K₂RbSr₃As₄O₁₃ (space group I4̄2m, tetragonal) / ML-r²SCAN / incompressibility 56 GPa
Ca2MgSnSe (space group P4/mmm) / ML-r²SCAN / incompressibility 45 GPa